## non-crystalline Sn0.42Ga0.32In0.26O1.71
ML-DFT-r2SCAN results
remark: a learned potential made the glass
static dielectric constant: 14

## PtF4(100)/Si3Ge(210) [diamond structure (310)] interface
ML-r2SCAN+rVV10 with HSE06 band edges results
valence offset (film less substrate): -1.8 eV

## amorphous Zn0.8B0.2O0.8N0.2/Si
ML-r2SCAN with hybrid band edges results
remark: a learned potential made the glass; this method failed a lab check
electron barrier: -0.2 eV

## amorphous Ta29Ti27Hf24Zr20 oxide
ML-DFT-r2SCAN results
remark: a learned potential made the glass
static dielectric constant: 22

## MgB3O5(OH) (space group Pna21)
ML-DFT-r2SCAN results
electronic permittivity: 2.6

## La2AlRuO6 (space group R-3)
ML-DFT-r2SCAN results
electronic permittivity by r2SCAN: 6.2

## Dy2Ti4Al9C12 (space group P63/mmc), (0001) surface
an ML model of the study of adsorption in HSE06 (starting from r2SCAN's structures) results
adsorption energy of N by HSE06: -0.6 eV

## Sr3PtTi2O9 (space group P-3c1), La-for-Sr substitution
an ML model of the study of a defect (r2SCAN, against HSE06's band edges, with one trapped carrier's self-interaction removed) results
remark: further charges may be stable
defect's formation energy in mid-gap, under the growth that favours it: 0.1 eV